Values estimated by a neural network for possibly hypothetical materials

Calculations on Bi1 In1 P2 Se6 (space group R3, no. 146) with ML-G0W0 with spin-orbit coupling yield an estimated energy gap of 1.60 eV.
With ML-HSE06, we obtain for antimony oxysulfide (space group Cmc21, no. 36) an estimated energy gap of 1.37 eV.
With ML-GW (G0W0@HSE06), we obtain for LiCa9LuMgGe2S14 (space group P2/m) an estimated energy gap of 3.43 eV.
Calculations on Ba2 Cl19 Hg3 Na2 Tl3 (space group P312, no. 149) with ML-HSE06 yield an estimated energy gap of 2.49 eV.
Calculations on C7H5CuN6S (space group P21/c, no. 14) with ML-HSE06 yield an estimated energy gap of 2.17 eV.
With ML-HSE06, we obtain for Ca1 F11 In4 Li15 S9 (space group Pm, no. 6) an estimated energy gap of 3.10 eV.
With ML-HSE06, we obtain for As3 O16 Pb2 Ta3 (space group P213, no. 198) an estimated energy gap of 5.13 eV.
With ML-HSE06, we obtain for Ca1 F1 Mn1 O4 V1 (space group C2/c, no. 15) an estimated energy gap of 3.37 eV.